Estimates, from a fitted model

Columns: ML-estimated bulk modulus [GPa]; ML-estimated volume per atom [Å³ per atom]; ML-estimated total thermal conductivity [W/mK]; ML-estimated Debye temperature [K]; ML-estimated formation enthalpy [eV/atom]
Ni₆Hf₄Li₂B₄O₂₁ | 158 10.0 3.3 508 -2.54
ZnS₀.₅₃Se₀.₄₇ | 72 21 9 303 -0.97
Mo₀.₀₈Pd₀.₉₂ | 198 14.7 26 288 -0.05
Ce₅Si₃ | 51 27 1.5 222 -0.72
Zr₁₃Nd | 83 24 12 250 -0.06
Eu0.98Nd0.02B6 | 142 10.5 19 620 -0.56
Mn₂Sc₃Ge₃H₃O₁₄ | 117 11.1 2.8 500 -2.45
Mg₀.₉₂Ni₀.₀₈O | 161 9.3 15 915 -2.93
Sr₀.₂₆Ca₀.₇₄Fe₂As₂ | 65 17.9 2.5 260 -0.61
Nd7Ta2CrS8O9 | 103 17.1 1.2 330 -2.84
YP₁₂Rh₄ | 164 15.5 7.3 518 -0.70
cubic Sc₄InLiO₈ (No. 216) | 156 12.0 5.4 567 -3.36
Ga₂Be₃Si₆O₁₈ | 173 11.7 9 732 -2.98
Mn₂BiVO₆ | 72 13.5 1.7 329 -2.02
Mg₀.₇₅Ag₀.₂₅Te₄Au | 38.0 29 0.8 180 -0.28
Ta₁.₆₂Mn₁.₃₈ | 203 14.7 26 359 -0.17
P₂S₆Te | 15.9 25 1.8 194 -0.16
Sr4Ta2O9 | 97 15.3 2.3 371 -3.29
TiGa₀.₅Si₁.₅ | 131 14.7 24 615 -0.57
TbPd3S4 | 116 18.2 5.2 263 -0.99
Ge₄Se₃S | 37.3 22 1.4 229 -0.30
Pt₃C | 238 13.3 15 226 0.12
Nd2Ge4C4I3N9 | 29.2 22 2.2 223 -0.35
bismuth arsenide | 44.3 28 6.3 173 -0.04
PdCoFeNb | 199 13.6 30 371 -0.20
FeCaSbF | 65 18.6 2.5 288 -1.77
InCr₄NaO₈ | 179 10.7 5.2 519 -2.28
Ga₂Ca₃O₈ | 100 13.3 3.4 449 -2.47
NiInTa | 156 17.3 6.6 309 -0.21
tetragonal In₂BeBa₂O₆ (No. 139) | 112 14.7 2.5 339 -2.49
PrCoSi5 | 114 16.6 20 493 -0.47
Ba₂Br₃Cl | 28.8 33 1.0 185 -2.73